Estimated by a model fitted to DFT

Calculations on an I_O substitution next to Si in place of one Hf atom in HfO2 (Pca21) with ML-estimated HSE06 (remark: shallow levels aren't counted) yield a +5/+3 charge-state transition energy above the VBM of 0.56 eV.